Output of a DFT surrogate for materials that may not exist (not calculations):

[ML-r²SCAN] crystalline TiN on top of HfSiO4 (remark: a learned potential made the glass; this method failed a lab check): EWF = 3.93 eV
[ML-r²SCAN] Cu3Ir on top of SiO2 (remark: a learned potential made the glass; this method failed a lab check): EWF = 4.13 eV
[ML-r²SCAN] crystalline Cu on top of HfSiO4 (remark: a learned potential made the glass; this method failed a lab check): EWF = 4.51 eV
[ML-r²SCAN] largely disordered LuW on top of HfO2, with 4.5 interfacial O atoms per nm² (remark: a learned potential made the glass; this method failed a lab check): EWF = 3.47 eV